Approximate values from a learned model for real and hypothetical materials.

Calculations on the Dy₀.₅Be₀.₅O₁.₀₇N₀.₁₂/GaN interface with ML-r²SCAN with hybrid band edges (remark: a learned potential made the glass; this method failed a lab check; 4f levels left out) yield a conduction band offset of Dy₀.₅Be₀.₅O₁.₀₇N₀.₁₂ with respect to GaN of 1.7 eV.
With ML-r²SCAN with hybrid band edges, we obtain for the Ti₀.₈Sc₀.₂O₁.₉/4H-SiC interface (remark: a learned potential made the glass; this method failed a lab check) a conduction band offset of Ti₀.₈Sc₀.₂O₁.₉ with respect to 4H-SiC of -0.4 eV.
With ML-r²SCAN with hybrid band edges, we obtain for the Al₀.₈Ge₀.₂O₁.₆/Si interface (remark: a learned potential made the glass; this method failed a lab check) a conduction band offset of Al₀.₈Ge₀.₂O₁.₆ with respect to Si of 1.1 eV.
With ML-r²SCAN with hybrid band edges, we obtain for the TaYO₄/InGaAs₂ interface (remark: a learned potential made the glass; this method failed a lab check) a conduction band offset of TaYO₄ with respect to InGaAs₂ of 2.5 eV.
Calculations on amorphous N0.8Be0.2O2.2 on GaN with ML-r²SCAN with hybrid band edges (remark: a learned potential made the glass; this method failed a lab check) yield a conduction band offset of N₀.₈Be₀.₂O₂.₂ with respect to GaN of 2.7 eV.
With ML-r²SCAN with hybrid band edges, we obtain for the PrLuO₃/4H-SiC interface (remark: a learned potential made the glass; this method failed a lab check; 4f levels left out) a conduction band offset of PrLuO₃ with respect to 4H-SiC of -0.1 eV.
With ML-r²SCAN with hybrid band edges, we obtain for amorphous InYO3 on GaP (remark: a learned potential made the glass; this method failed a lab check) a conduction band offset of InYO₃ with respect to GaP of -0.6 eV.
Calculations on the Hf₀.₆N₀.₄O₂.₂/GaN interface with ML-r²SCAN with hybrid band edges (remark: a learned potential made the glass; this method failed a lab check) yield a conduction band offset of Hf₀.₆N₀.₄O₂.₂ with respect to GaN of 1.7 eV.
With ML-r²SCAN with hybrid band edges, we obtain for the Ge₀.₆Al₀.₄O₁.₈/4H-SiC interface (remark: a learned potential made the glass; this method failed a lab check) a conduction band offset of Ge₀.₆Al₀.₄O₁.₈ with respect to 4H-SiC of 0.2 eV.
Calculations on the GaN₀.₃₉O₀.₉₁/4H-SiC interface with ML-r²SCAN with hybrid band edges (remark: a learned potential made the glass; this method failed a lab check) yield a conduction band offset of Ga₁O₀.₉₁N₀.₃₉ with respect to 4H-SiC of -1.2 eV.
Calculations on the Nb₀.₉Sn₀.₁O₂.₄₅/4H-SiC interface with ML-r²SCAN with hybrid band edges (remark: a learned potential made the glass; this method failed a lab check) yield a conduction band offset of Nb₀.₉Sn₀.₁O₂.₄₅ with respect to 4H-SiC of -0.2 eV.
With ML-r²SCAN with hybrid band edges, we obtain for amorphous SrTiO3 on GaN (remark: a learned potential made the glass; this method failed a lab check) a conduction band offset of SrTiO₃ with respect to GaN of 1.7 eV.
With ML-r²SCAN with hybrid band edges, we obtain for the Ga₀.₉Lu₀.₁O₀.₉₁N₀.₃₉/ML MoS₂ interface (remark: a learned potential made the glass; this method failed a lab check) a conduction band offset of Ga₀.₉Lu₀.₁O₀.₉₁N₀.₃₉ with respect to MoS₂ of 0.5 eV.
With ML-r²SCAN with hybrid band edges, we obtain for the Y₀.₇Hf₀.₃ON₀.₄₃/4H-SiC interface (remark: a learned potential made the glass; this method failed a lab check) a conduction band offset of Y₀.₇Hf₀.₃O₁N₀.₄₃ with respect to 4H-SiC of -0.1 eV.
With ML-r²SCAN with hybrid band edges, we obtain for the Ca₀.₈Ta₀.₂O₁.₃/Si₃Ge interface (remark: a learned potential made the glass; this method failed a lab check) a conduction band offset of Ca₀.₈Ta₀.₂O₁.₃ with respect to Si₃Ge of 1.6 eV.
With ML-r²SCAN with hybrid band edges, we obtain for the Ti₀.₆Al₀.₄O₁.₈/GaN interface (remark: a learned potential made the glass; this method failed a lab check) a conduction band offset of Ti₀.₆Al₀.₄O₁.₈ with respect to GaN of 1.1 eV.
Calculations on the La₀.₆Hf₀.₄O₁.₃/GaN interface with ML-r²SCAN with hybrid band edges (remark: a learned potential made the glass; this method failed a lab check) yield a conduction band offset of La₀.₆Hf₀.₄O₁.₃ with respect to GaN of 1.7 eV.
Calculations on the Zn₀.₄Sr₀.₆O/GaN interface with ML-r²SCAN with hybrid band edges (remark: a learned potential made the glass; this method failed a lab check) yield a conduction band offset of Sr₀.₆Zn₀.₄O₁ with respect to GaN of 0.6 eV.
With ML-r²SCAN with hybrid band edges, we obtain for the Sc₀.₉Lu₀.₁O₁.₅/Ge interface (remark: a learned potential made the glass; this method failed a lab check) a conduction band offset of Sc₀.₉Lu₀.₁O₁.₅ with respect to Ge of 2.7 eV.
Calculations on the V₀.₈Si₀.₂O₀.₉₇N₀.₄₂/GaN interface with ML-r²SCAN with hybrid band edges (remark: a learned potential made the glass; this method failed a lab check) yield a conduction band offset of V₀.₈Si₀.₂O₀.₉₇N₀.₄₂ with respect to GaN of 0.7 eV.
With ML-r²SCAN with hybrid band edges, we obtain for amorphous Hf0.9Sn0.1O2 on monolayer WS2 (remark: a learned potential made the glass; this method failed a lab check) a conduction band offset of Hf₀.₉Sn₀.₁O₂ with respect to WS₂ of 1.4 eV.
Calculations on the La₀.₉Ga₀.₁O₁.₅/ML WS₂ interface with ML-r²SCAN with hybrid band edges (remark: a learned potential made the glass; this method failed a lab check) yield a conduction band offset of La₀.₉Ga₀.₁O₁.₅ with respect to WS₂ of 3.4 eV.
With ML-r²SCAN with hybrid band edges, we obtain for the InN/GaSb interface (remark: a learned potential made the glass; this method failed a lab check) a conduction band offset of InN with respect to GaSb of -0.6 eV.
With ML-r²SCAN with hybrid band edges, we obtain for the Al₂Ti₂O₇/3C-SiC interface (remark: a learned potential made the glass; this method failed a lab check) a conduction band offset of Al₂Ti₂O₇ with respect to 3C-SiC of 1.2 eV.
Calculations on the MgN₀.₁O₀.₈₆/GaN interface with ML-r²SCAN with hybrid band edges (remark: a learned potential made the glass; this method failed a lab check) yield a conduction band offset of Mg₁O₀.₈₆N₀.₁ with respect to GaN of 0.4 eV.
With ML-r²SCAN with hybrid band edges, we obtain for amorphous Si0.8Mg0.2O1.38Zr0.35 on GaN (remark: a learned potential made the glass; this method failed a lab check) a conduction band offset of Si₀.₈Mg₀.₂O₁.₃₈Zr₀.₃₅ with respect to GaN of 2.6 eV.
With ML-r²SCAN with hybrid band edges, we obtain for the Nb₀.₆Ge₀.₄O₂.₃/GaN interface (remark: a learned potential made the glass; this method failed a lab check) a conduction band offset of Nb₀.₆Ge₀.₄O₂.₃ with respect to GaN of 1.1 eV.
Calculations on the Sc₀.₇Y₀.₃O₁.₅/ML MoS₂ interface with ML-r²SCAN with hybrid band edges (remark: a learned potential made the glass; this method failed a lab check) yield a conduction band offset of Sc₀.₇Y₀.₃O₁.₅ with respect to MoS₂ of 3.2 eV.
Calculations on the Y₀.₇Ta₀.₃O₁.₅₄N₀.₁₇/4H-SiC interface with ML-r²SCAN with hybrid band edges (remark: a learned potential made the glass; this method failed a lab check) yield a conduction band offset of Y₀.₇Ta₀.₃O₁.₅₄N₀.₁₇ with respect to 4H-SiC of 0.1 eV.
With ML-r²SCAN with hybrid band edges, we obtain for the Y₀.₉Nb₀.₁O₁.₆/InAs interface (remark: a learned potential made the glass; this method failed a lab check) a conduction band offset of Y₀.₉Nb₀.₁O₁.₆ with respect to InAs of 3.1 eV.
Calculations on the V₂Si₂O₉/4H-SiC interface with ML-r²SCAN with hybrid band edges (remark: a learned potential made the glass; this method failed a lab check) yield a conduction band offset of V₂Si₂O₉ with respect to 4H-SiC of 0.7 eV.
With ML-r²SCAN with hybrid band edges, we obtain for amorphous AlNO3 on Si (remark: a learned potential made the glass; this method failed a lab check) a conduction band offset of AlNO₃ with respect to Si of 1.4 eV.